Calculated results with some random noise added

Task: estimate the approximate HSE06 hybrid DFT result for the vacancy-Y pair (v(O)–Y(Hf)) in HfO2 [#29].
Answer: Eb (Y(Hf)^× + v(O)^•• → (Y(Hf)–v(O))^••, energy cost of separating the pair) -0.02 eV